Estimates for ideal, clean interfaces

## HfSiO₄(100) [I4₁/amd]/MgBr₂(0001) [P3̄m1] interface
ML-estimated r2SCAN+rVV10 results
work of separation: 0.21 J/m²

## CuGaSe₂(101) [I4̄2d]/WSe₂(0001) [P6₃/mmc] interface
ML-estimated r2SCAN+rVV10 results
work of separation: 0.22 J/m²

## LaAlO₃(0001) [R3̄c]/CsICl₂(011̄2) [R3̄m] interface
ML-estimated r2SCAN+rVV10 results
work of separation: 0.41 J/m²

## TaP(001) [I4₁md]/YNi₂(100) [Fd3̄m] interface
ML-estimated r2SCAN+rVV10 results
work of separation: 3.91 J/m²